Estimates, from a fitted model

Table. ML-estimated minimum direct gap [eV].
MoRe$_{0.1}$Te$_{1.9}$ = 0.53
SnTe$_{0.9}$O$_{0.1}$ [Pnma, orthorhombic] = 0.23
DyAgP$_{2}$Se$_{6}$ = 2.1
HfSeO = 3.0
BiGeTe$_{3}$ = 0.47
Zn$_{7}$CN$_{6}$ = 2.7
TbTiO$_{3}$ [Pnma, orthorhombic] = 1.6
BaNaAsS$_{3}$ = 2.8
Ni$_{0.97}$P$_{0.03}$WO$_{4}$ = 3.0
BaBe$_{2}$P$_{2}$ = 1.3
LiFeSe$_{2}$ = 1.1